# Properties predicted by machine learning for possibly hypothetical materials (not calculations)

BaAu4SnSb2 (P-4), (201) surface plane by ML-r2SCAN meta-GGA → workfunction 4.02 eV
MnGeTeO6 (P321) by ML-HSE06 with spin-orbit coupling where it matters, over all directions → average electron effective mass 0.36 mₑ
CaMgMo2N4 (P6_3/mmc), iron substitutional on calcium, at the allowed chemical potentials that minimize its formation energy by ML-r2SCAN with HSE06 band edges (remark: further charges may be stable) → formation energy ΔE_f with the Fermi level at the center of the bandgap 1.14 eV
BiPtTe3 (R-3m) by ML-r2SCAN+rVV10 → estimated band gap E_g 0.00 eV
La4Hf3NbFe6Ni2 (P2_1/m), (10-1) surface plane by ML-r2SCAN meta-GGA → workfunction 2.71 eV
FeAl5O9 (C2/m), (100) surface plane by an ML model of the study of adsorption in HSE06+D4 (starting from r2SCAN's structures) → F* adsorption energy ΔE_ads (hybrid DFT, HSE06+D4) 1.20 eV
a-Si0.78B0.15Zr0.07O1.925 by ML-r2SCAN+rVV10 (remark: a learned potential made the glass) → energy of formation ΔE_f -2.95 eV per atom
MgBAlTeSe3 (P1) by ML-r2SCAN+rVV10 → average electron effective mass 0.50 mₑ
amorphous Fe79Na21 oxide by ML-r2SCAN+rVV10 (remark: a learned potential made the glass) → elastic modulus (E) 81 GPa
SrSn0.5Ti0.5O3/Ba0.5Pb0.5SnO3 heterostructure grown on CaZr0.5Ge0.5O3(001) by an ML model of a dielectric-dependent hybrid + SOC (remark: this method failed a lab check) → band offset VBM(SrSn0.5Ti0.5O3) − VBM(Ba0.5Pb0.5SnO3) -0.52 eV
Na2CO3 (P2_1/m), (10-1) surface plane by ML-r2SCAN meta-GGA → surface energy per unit area 0.40 J/m^2
I4/m Ti5Se4(100) on I-42m Cu2CdGeTe4(110) by ML-r2SCAN+rVV10 with HSE06 band edges (remark: this method failed a lab check) → n-type Schottky barrier height 0.18 eV